ML estimates for materials that may not exist (not simulated directly)

Formula  Symmetry  System  Theory  Remark  Result
amorphous Bi59Pb33Co8 oxide  -  -  ML-r2SCAN+rVV10  a learned potential made the glass  formation energy -1.26 eV per atom
triclinic Ag₂Be(NO₃)₄  P1̄  -  ML-HSE06  -  clamped-ion dielectric permittivity ε(∞) 2.65
rhombohedral Al₃BC₃  R3c  -  ML-r²SCAN  -  me* 0.48 m0
orthorhombic NaSc₅Te₈  Amm2  at 300 K  ML-r2SCAN+rVV10  -  κ_lat without phonon-isotope scattering 1.47 W m-1 K-1
ScW2Co2  I4/mmm  -  ML-r²SCAN  -  bulk modulus B0 194 GPa
Pca21 ZrO2(100) on Fm-3m Rb2Se(111)  -  -  ML-r2SCAN+rVV10 with HSE06 band edges  -  barrier height for holes going from the film to the substrate -3.29 eV
InGaN (In fraction 0.25)/AlGaN (Al fraction 0.375) heterojunction, (101̄0) orientation, at the in-plane lattice constant of GaN  -  -  ML-HSE06 + SOC  this method failed a lab check  barrier height for holes going from the first layer to the second layer 0.45 eV
orthorhombic Pb₁₈NiTi₈O₃₆  Fmmm  -  ML-r²SCAN  -  clamped-ion dielectric permittivity ε(∞) 6.55
orthorhombic Np₃O₇F  Cmm2  (100) surface  ML-r²SCAN  -  ionisation energy 6.00 eV
InAs(001)–Sc₂Pt interface  -  -  ML-r²SCAN  -  interfacial energy -0.58 J/m²
orthorhombic Ag₃PS₄  Pmn2₁  vacancy on the sulfur sublattice, in the growth that favours it most  ML-r2SCAN with HSE06 band edges  further charges may be stable  defect formation energy with EF halfway between the VBM and CBM 1.10 eV
Nb3Ge5  P21/m  -  ML-r²SCAN  -  bulk modulus B0 148 GPa
InPSb (Sb fraction 0.625)/AlGaSb (Al fraction 0.0625) heterojunction, (110) orientation, at the in-plane lattice constant of In₀.₅₃₅Al₀.₄₆₅As  -  -  ML-HSE06 + SOC  this method failed a lab check  barrier height for holes going from the first layer to the second layer -0.06 eV
amorphous SiO2/HfO2 with an oxide layer of Yb  -  -  ML-r²SCAN  a learned potential made the glass; this method failed a lab check; the HfO2 is largely crystalline  shift in threshold voltage -0.253 V
SrSe5  C2  -  ML-HSE06  -  estimated band gap 1.41 eV
tetragonal PbTiO₃  P4mm  (110) surface  ML-r²SCAN  -  surface energy 0.95 J/m²
monoclinic V₁₈Bi₂B₃P₄  P2/m  (100) surface  ML-RPBE  -  adsorption energy of atomic nitrogen at the GGA-RPBE level -2.12 eV
orthorhombic AuGe  Pnma  (011) surface  an ML model of the study of adsorption in HSE06 (starting from r2SCAN's structures)  -  HSE06 ΔE_ads(H) 0.03 eV
orthorhombic GeSn₂O₆  Pmma  -  ML-r²SCAN  -  ΔEf -1.84 eV per atom
glassy indium aluminum tin oxide (In₀.₃₅Al₀.₃₃Sn₀.₃₂O₁.₆₆)  -  -  ML-r2SCAN+rVV10  a learned potential made the glass  E-modulus 127 GPa
Mg2Ge  Fm-3m  interstitial Li  ML-HSE06  further charges may be stable  donor level (1+/0) above Ev 0.50 eV
Sr2Co2O5  Pnma  (001) surface  ML-r2SCAN+U  -  ionisation energy 4.78 eV
monoclinic Li₆(SO₄)₂·H₂O  C2/c  (001) surface, from the bulk band edges  ML-HSE06  -  ionisation energy 7.01 eV
cubic Cr₃B₇O₁₃I  F4̄3c  -  ML-r2SCAN+U  -  mh 20.3 m0
Zr2MoO5  P-1  -  ML-r²SCAN  -  ΔEf -3.04 eV per atom
orthorhombic Sc₃O₄Br  Cmcm  -  ML-r²SCAN  -  total (electronic + ionic) dielectric constant 13.8
glassy Hf₂₂.₁Sr₉.₂Si₆.₉O₅₁.₃N₁₀.₅  -  -  ML-r2SCAN+rVV10  a learned potential made the glass  formation energy -3.16 eV per atom
Ba8Sb5S  I-4  -  ML-r2SCAN+rVV10  -  ωp 1.25 eV
MgCaPtO4  Imma  -  ML-r²SCAN  -  isotropic average of the lattice thermal conductivity tensor at room temperature without isotopic disorder (phonon Boltzmann equation, r2SCAN meta-GGA) 18.5 W m-1 K-1
LaBi11Mo4Te4O42  P1  neutral O vacancy, O-rich  ML-r2SCAN+U  -  formation enthalpy 1.37 eV
monoclinic MnFe₃Te₄  Cm  (001) surface  ML-r2SCAN+rVV10  -  ionisation energy 4.92 eV
corundum-type Co₄Nb₂O₉  -  -  ML-r2SCAN+U and HSE06  -  total (electronic + ionic) dielectric constant 17.3